AlNH glass (atomic ratio Al:N:H = 68:8:24, mass density 2.264 g cm⁻³)
functional: ML-r²SCAN
remark: a learned potential made the glass
static dielectric constant: 14.4

non-crystalline FeYGaP (atomic ratio Fe:Y:Ga:P = 56:27:5:12)
functional: ML-r²SCAN
remark: a learned potential made the glass; the modulus is about 15% above a fully relaxed glass's
Young's modulus: 85 GPa

Nb3Ga2/c-BN(110) interface
functional: ML-r2SCAN with HSE06 band edges
remark: this method failed a lab check
electron barrier: 2.99 eV

Ba6Sr3Ca3Cu2NiO18 (P3m1)
functional: ML-HSE
electronic permittivity: 4.20

SbTeS glass (atomic ratio Sb:Te:S = 32:41:27)
functional: ML-r2SCAN with HSE06's shift
remark: a learned potential made the glass; this method failed a lab check
estimated Tauc gap: 0.80 eV

cubic Zr3InN4(100) surface (Pm-3m)
functional: ML-r²SCAN
surface energy: 0.90 J/m2

InSb0.3125As0.6875–Ga0.1875Al0.8125Sb heterointerface, (001) orientation, at the in-plane lattice constant of InAs
functional: ML-HSE06 with spin–orbit coupling
remark: this method failed a lab check
hole barrier from the first layer into the second: 0.08 eV

Fe2P-type Pd2Si(10-10) on top of cubic La2O3(110)
functional: ML-r2SCAN+rVV10 with HSE06 band edges
remark: this method failed a lab check
electron barrier: 1.86 eV

monoclinic YSrF5 (C2/c), Se_{F} defect, defect formation energy minimized over growth conditions
functional: ML-r2SCAN with HSE06 band edges
remark: further charges may be stable
formation energy with Fermi level in mid gap: 3.10 eV

cubic GaAs(110) deposited on orthorhombic BaZnF4(010)
functional: ML-r2SCAN+rVV10 with HSE06 band edges
valence offset (film less substrate): 5.40 eV

CoAsSbTe glass (atomic ratio Co:As:Sb:Te = 6:17:31:46)
functional: ML-r2SCAN+rVV10
remark: a learned potential made the glass
density: 5.77 g/cm³

tetragonal TiH2(101) on top of B1 MgO(100)
functional: ML-r2SCAN+rVV10 with HSE06 band edges
remark: this method failed a lab check
electron barrier: 3.03 eV